Estimates, from a fitted model

Chapter 3 focuses on SmAgP2 [I4/mmm], with an ML-estimated lattice constant a of 3.881 ångströms.

Chapter 3 focuses on Gd2Ge2Se2O5 [I4/mmm], with an ML-estimated lattice constant a of 3.161 ångströms.